Estimated by a model fitted to DFT

{"formula": "monoclinic ZrO2", "sg": "P21/c", "case": "selenium replacing an oxygen atom paired with the oxygen vacancy", "xc": "ML-estimated HSE06", "remark": "shallow levels aren't counted", "0/-1 charge-state transition energy above the VBM [eV]": 4.94}